{"formula": "C6H8Cl2O4Zn2", "sg": "P21/c", "xc": "ML-r2SCAN+rVV10", "ΔEf [eV per atom]": -0.69}
{"formula": "Li6SiF12", "sg": "R-3", "xc": "ML-r²SCAN", "modulus of rigidity (G) [GPa]": 24.5}
{"formula": "NaHF2 (01-12) (R-3m)/BeO (10-10) (P63mc) heterojunction", "xc": "ML-r2SCAN+rVV10 with HSE06 band edges", "valence band discontinuity ΔEv (positive if higher in NaHF2) [eV]": -2.81}
{"formula": "P21/m ZrS3(001) on Cmc21 BaZnF4(010)", "xc": "ML-r2SCAN+rVV10 with HSE06 band edges", "valence band discontinuity ΔEv (positive if higher in ZrS3) [eV]": 2.43}
{"formula": "Nb2Pt5Al", "sg": "P-1, No. 2", "xc": "ML-r²SCAN", "ħω_p [eV]": 2.91}
{"formula": "Co2Ni5Rh5", "sg": "C2/m, No. 12", "xc": "ML-r²SCAN", "ħω_p [eV]": 4.74}
{"formula": "glassy C:H (34 at.% H, mass density 1.805 g cm⁻³)", "xc": "ML-r2SCAN+rVV10", "remark": "a learned potential made the glass", "Young's modulus [GPa]": 121}
{"formula": "InAs/In0.4375Al0.5625As heterojunction on GaAs(001)", "xc": "ML-HSE06 with spin–orbit coupling", "remark": "this method failed a lab check", "valence band discontinuity ΔEv (positive if higher in InAs) [eV]": 0.49}
{"formula": "Hf3AlN (001) (Cmcm)/BaSnO3 (110) (Pm-3m) interface", "xc": "ML-r2SCAN+rVV10 with HSE06 band edges", "remark": "this method failed a lab check", "Schottky barrier Φn [eV]": -0.80}
{"formula": "Pd2Cu6Ge", "sg": "C2/m, No. 12", "xc": "ML-r²SCAN", "ħω_p [eV]": 5.95}
{"formula": "RbZnTiOF5", "sg": "Imma", "xc": "ML-PBE0", "predicted energy gap [eV]": 5.82}
{"formula": "Sn (100) (I41/amd) deposited on Li2S (111) (Fm-3m)", "xc": "ML-r2SCAN+rVV10", "remark": "this method failed a lab check", "ideal work of separation (W_sep) [J/m^2]": 0.37}